Approximate values from a learned model for real and hypothetical materials (not simulated directly):

BaLa2ZnS5 in Pbam, neutral Zn vacancy, Zn-rich by ML-r2SCAN+rVV10 → energy of formation 3.35 eV
InGaAs$_2$ (001) with a Mn$_5$Si$_3$ overlayer by ML-r2SCAN with HSE06 band edges (remark: this method failed a lab check) → φ$_{Bn}$ -0.09 eV
Ru$_2$Ba in P6$_3$/mmc, no. 194, neutral Ru vacancy, Ru-rich limit by ML-DFT (r2SCAN) → energy of formation 0.33 eV
K$_4$GaSb$_3$Mo$_4$O$_{20}$ in P2/c, no. 13 by ML-r2SCAN0 (remark: without LO-TO splitting) → highest phonon wavenumber at q = 0 (without LO–TO splitting) 1016 cm-1
CePaTe4 in R-3m by ML-r2SCANh → static k value 23.4
AlAs/CdSe heterostructure, strained to GaAs (001) by ML-HSE06+SOC (remark: this method failed a lab check) → conduction band offset ΔE$_c$ (positive if lower in AlAs) -0.91 eV
trigonal La$_2$O$_3$ (0001)/defect chalcopyrite ZnIn$_2$Se$_4$ (100) by ML-r2SCAN+rVV10 (remark: this method failed a lab check) → work of separation per unit area 0.31 J/m^2
AlAs0.0625P0.9375/AlAs0.6875Sb0.3125 on GaAs0.1875P0.8125(001) by ML-HSE06+SOC (remark: this method failed a lab check) → valence band offset ΔE$_v$ (positive if lower in AlAs$_{0.6875}$Sb$_{0.3125}$) -1.31 eV